Estimates for ideal, clean interfaces

1. I41/amd Sn(110) on Immm Li2PdO2(001): ML-predicted r2SCAN+rVV10 (remark: this method failed a lab check: work of separation) work of separation 0.41 J m-2
2. yttrium monosilicide (010) on top of tin monosulfide (100): ML-predicted r2SCAN+rVV10 (remark: this method failed a lab check: work of separation) work of separation 1.31 J m-2
3. Fm-3m ZrN(100) on I4/mcm Ir3Si(001): ML-predicted r2SCAN+rVV10 work of separation 3.56 J m-2
4. thorium oxyselenide (001) on top of barium zirconate (110): ML-predicted r2SCAN+rVV10 work of separation 1.11 J m-2
5. Fm-3m TbAs(100) on I-4 Zr3Te(100): ML-predicted r2SCAN+rVV10 work of separation 1.86 J m-2
6. PtCoO2(01-12) on top of zinc oxide (0001)A: ML-predicted r2SCAN+rVV10 (remark: this method failed a lab check: work of separation) work of separation 1.64 J m-2
7. SrNbO3(100) on top of magnesium orthogermanate (110): ML-predicted r2SCAN+rVV10 (remark: this method failed a lab check: work of separation) work of separation 3.09 J m-2
8. zinc(10-10) on top of Nb3S4(10-10): ML-predicted r2SCAN+rVV10 work of separation 1.46 J m-2
9. chromium(110) on top of yttrium hexaboride (110): ML-predicted r2SCAN+rVV10 work of separation 3.64 J m-2
10. indium(101) on top of Ba2ZnAs2(110): ML-predicted r2SCAN+rVV10 (remark: this method failed a lab check: work of separation) work of separation 0.83 J m-2
11. Rh(111) on Nb-ended Nb2AlC(0001) (211 MAX structure): ML-predicted r2SCAN+rVV10 (remark: this method has passed no lab check, and failed one on pairs that react) work of separation 6.07 J m-2
12. thulium oxyiodide (001) on top of barium magnesium tungstate (110): ML-predicted r2SCAN+rVV10 work of separation 0.32 J m-2
13. niobium(100) on top of titanium trialuminide (112): ML-predicted r2SCAN+rVV10 work of separation 3.35 J m-2